At the ML-r²SCAN+rVV10 level, Ca3Be2Cu2Te6 (P1) shows a me* of 0.6 m₀. At the ML-r²SCAN+rVV10 level, Ca2Al2In2Hg3I14 (C2/m) shows a me* of 0.9 m₀. According to ML-r2SCAN, NdTiVO6 (P21/c) has a me* of 8 m₀. At the ML-r2SCAN level, Ca3LaUN5 (C2/m) shows a me* of 7 m₀. According to ML-r2SCAN, Sr5(BO3)3Cl (C222_1) has a me* of 0.5 m₀. At the ML-r²SCAN+U level, Rb3U2O7 (Cmcm) shows a me* of 11 m₀. According to ML-r2SCAN, TlUTaO6 (Imma) has a me* of 23 m₀. According to ML-r²SCAN+rVV10, K2GeTeS2 (C2/m) has a me* of 0.8 m₀. According to ML-r²SCAN+U, ZnPd2O6 (Cc) has a me* of 4 m₀. At the ML-r²SCAN+U+rVV10 level, KSrCrCl6 (P-1) shows a me* of 12 m₀. At the ML-r²SCAN+U level, Ca7Cu8NiO16 (Pmm2) shows a me* of 1.6 m₀. According to ML-r2SCAN, SrBiO2F (P-1) has a me* of 1.1 m₀. According to ML-r2SCAN, Ti2(SnN2)N2 (P-3m1) has a me* of 0.7 m₀. At the ML-r2SCAN level, NaLi7Mg2I12 (Amm2) shows a me* of 0.4 m₀. According to ML-r2SCAN, SrSbH (R3m) has a me* of 0.3 m₀. According to ML-r²SCAN+rVV10, without spin-orbit coupling, over all directions, NaScS2 (R-3m) has a me* of 0.7 m₀.